Estimates, from a fitted model

For each compound: ML-estimated atomic volume [Å³ per atom]; ML-estimated melting point [K]
NdAl2Ni: 18.82 1400
CaCu4Ag: 15.68 1200
CsLi2H4Cl3O2: 16.35 550
MgZnPtI4: 33.1 820
KTlBr4: 35.9 550
CsCaAlH2OF6 [P21/c]: 13.45 870
Pr3SiS2N3: 17.91 1900
Cl10N3P2SbSe: 26.8 330
LiH4CNO3: 9.05 590
TmGaIr: 18.36 1800
GdRh3Si2 [Imma]: 15.68 2100
Zn2O: 14.00 1200
Y3HgSbS2Cl10: 26.8 760
AlH4Cr2NO8: 8.98 1100
K2RbNi2: 41.0 570
DyN2Li2CO6: 11.64 940